Surrogate-model predictions:

Zn2ZrO2(AsO3) [Pbam] | ML-r2SCAN+U | electron effective mass: 1.20 m_e
Mn15Co4Hg [P4/mmm] | ML-r2SCAN | ΔE_f: -0.04 eV per atom